Estimated by a model fitted to DFT

ML-r2SCAN+rVV10 predicts that cubic Cs2PtCl6 (100) with a cubic LaZn (100) overlayer (remark: this method failed a lab check: work of separation) has an ideal work of separation of 1.62 J/m2.
ML-r2SCAN+rVV10 predicts that cubic FeCo (110) with a hexagonal LaZn5 (10-10) overlayer has an ideal work of separation of 3.23 J/m2.